A fitted model's guesses for possibly hypothetical materials (not calculations).

We ran ML-r2SCAN on PdCrTi₃DyC₆ in Cm and found that its ωp is 2.28 eV.

When the (0 0 1) face of Ra₃SbP in Pnma is calculated with ML-r2SCAN+rVV10, the γ_surf is 0.49 J/m^2.

We ran ML-HSE06 on WHgCuAgS₄ in Pc and found that its estimated energy gap is 1.73 eV.

We ran ML-r2SCAN on InGa3O6 in Ibam and found that its bulk modulus B is 170 GPa.

We ran ML-r2SCAN+rVV10 on Ce₂BaSi₂S₈ in Cc and found that its conduction-band effective mass is 40 m₀.

We ran ML-HSE06 + spin-orbit coupling on a Si₀.₂₈₁₂₅Ge₀.₇₁₈₇₅/Si₀.₇₈₁₂₅Ge₀.₂₁₈₇₅ heterostructure, pseudomorphic on In₀.₆₂₅Ga₀.₃₇₅P(110) (remark: this method failed a lab check) and found that its ΔEv (Si₀.₂₈₁₂₅Ge₀.₇₁₈₇₅ relative to Si₀.₇₈₁₂₅Ge₀.₂₁₈₇₅) is 0.31 eV.

When NiCu₄Ga intermetallic in C2/m is calculated with ML-r2SCAN, the E_f is -0.08 eV/atom.

When titanium tin fluoride (TiSnF₆) in P1̄ is calculated with ML-r2SCAN, the bulk modulus B is 12.5 GPa.

When a β-Al₀.₅Ga₁.₅O₃/β-Al₁.₂₅Ga₀.₇₅O₃ heterostructure, pseudomorphic on β-Al₁.₅In₀.₂₅Ga₀.₂₅O₃(010) is calculated with an ML model of a dielectric-dependent hybrid + spin-orbit coupling (remark: this method failed a lab check), the ΔEv (β-Al₀.₅Ga₁.₅O₃ relative to β-Al₁.₂₅Ga₀.₇₅O₃) is 0.15 eV.

When V (110) in contact with CaWO₄ (001) (scheelite structure) is calculated with ML-r2SCAN+rVV10 with HSE06 band edges, the electron injection barrier is 1.13 eV.

We ran ML-r2SCAN on platinum rhodium germanide (PtRhGe) in C222₁ and found that its ωp is 3.75 eV.

When the (022̄7) face of radium gadolinium oxide (Ra₃Gd₄O₉) in R32 is calculated with ML-r2SCAN, the IP is 3.67 eV.

We ran ML-r2SCAN on ZnMn2Fe4InSn5 in Amm2 and found that its E_f is 0.05 eV/atom.

When CoTa on amorphous SiO2 is calculated with ML-r2SCAN (remark: a learned potential made the glass; this method failed a lab check), the effective work function (EWF) is 4.02 eV.

When a GaSb/In₀.₅₆₂₅Al₀.₄₃₇₅As₀.₈₇₅P₀.₁₂₅ heterostructure, pseudomorphic on InP(001) is calculated with ML-HSE06 + spin-orbit coupling (remark: this method failed a lab check), the ΔEc (In₀.₅₆₂₅Al₀.₄₃₇₅As₀.₈₇₅P₀.₁₂₅ relative to GaSb) is -0.41 eV.

When Si₀.₇₇Hf₀.₁₉Al₀.₀₄O₁.₉₈ glass is calculated with ML-r2SCAN+rVV10 (remark: a learned potential made the glass), the formation energy E_f is -3.08 eV/atom.

We ran ML-r2SCAN on BeGeTeSO in Pc and found that its electronic part of the relative permittivity at the r²SCAN level is 6.35.

When CaMg7Cu56O64 in Cm is calculated with ML-HSE06, the estimated energy gap is 2.53 eV.

When orthorhombic Hf₃AlN (021) on cubic GaP (110) is calculated with ML-r2SCAN+rVV10 (remark: this method failed a lab check), the work of separation per unit area is 2.59 J/m^2.

We ran ML-rev-vdW-DF2 on K10Yb5Ag2Hg3F30 in C2 and found that its estimated energy gap is 0.00 eV.

We ran ML-r2SCAN on Fe at infinite dilution in zirconium in P6/mmm and found that its heat of solution ΔH_sol from the pure element is 0.96 eV.

When the (0 1 2) face of Zr₅Rh₆Zn intermetallic in Immm is calculated with ML-r2SCAN, the vacuum work function is 3.75 eV.

When PtNiRh₃ intermetallic in R3̄m is calculated with ML-r2SCAN, the shear modulus is 127 GPa.

When a neutral missing O atom in zinc metagermanate in C2/c (oxygen chemical potential at its upper limit) is calculated with ML-HSE06, the formation enthalpy is 3.37 eV.